- triclinic Sr2CrN3 [P-1], C_N defect: ML-r2SCAN with HSE06 band edges (remark: further charges may be stable) (0/+) thermodynamic transition level above the valence band edge 0.38 eV
- ScSe5 [P-1], Zr on Sc's site: ML-HSE06 (remark: further charges may be stable) (0/+) thermodynamic transition level above the valence band edge 1.08 eV
- Hf2FePtSb2 [I-42d], C on Fe's site: ML-HSE06 (remark: further charges may be stable) (0/+) thermodynamic transition level above the valence band edge 0.50 eV
- rhombohedral InGeSe [R-3m], Br_Se defect: ML-DD-RSH-CAM (remark: further charges may be stable) (0/+) thermodynamic transition level above the valence band edge 0.91 eV
- triclinic Mg2CdIn6Ge3As12 [P-1], Ge_In defect: ML-HSE06 (remark: further charges may be stable) (0/+) thermodynamic transition level above the valence band edge 0.71 eV
- CaZr2O5 [P21], O vacancy: ML-DD-RSH-CAM (remark: further charges may be stable) (0/+) thermodynamic transition level above the valence band edge 5.45 eV
- triclinic K3InP2 [P-1], K_i defect: ML-HSE06 (remark: further charges may be stable) (0/+) thermodynamic transition level above the valence band edge 1.31 eV
- rhombohedral Rh2Ge3Se3 [R-3], I_Se defect: ML-r2SCAN with HSE06 band edges (remark: further charges may be stable) (0/+) thermodynamic transition level above the valence band edge 0.95 eV
- triclinic Rb3GePO7 [P-1], F_O defect: ML-HSE06 (remark: further charges may be stable) (0/+) thermodynamic transition level above the valence band edge 3.29 eV
- tetragonal yttrium tantalate (YTaO4) [I4_1/amd], Ta_Y defect: ML-HSE06 (remark: further charges may be stable) (0/+) thermodynamic transition level above the valence band edge 5.06 eV
- tetragonal ordered Mg0.5Zn0.5Se [P-4m2], Co_Zn defect: ML-r2SCAN+rVV10 with HSE06 band edges (remark: further charges may be stable) (0/+) thermodynamic transition level above the valence band edge 0.18 eV
- tetragonal samarium orthophosphate (SmPO4) [I4_1/amd], Tm_Sm defect: ML-r2SCAN with HSE06 band edges (remark: further charges may be stable; 4f levels left out) (0/+) thermodynamic transition level above the valence band edge 0.82 eV